Q: What does ML-r2SCAN meta-GGA give for Sc₁₁AlNi₃Ir₉Pd₃ (P4/mmm, #123)?
A: The elastic shear modulus is 73 GPa.

Task: estimate the ML-r2SCAN+U result for Li₂Cr₄FeWF₁₆ (P2₁/c, #14).
Answer: elastic shear modulus 26.6 GPa

Task: estimate the ML-r2SCAN meta-GGA result for Ti₅N₄ (C2/c, #15).
Answer: elastic shear modulus 147 GPa

Task: estimate the ML-r2SCAN meta-GGA result for Ag₃SeF₈ (C222, #21).
Answer: elastic shear modulus 6.3 GPa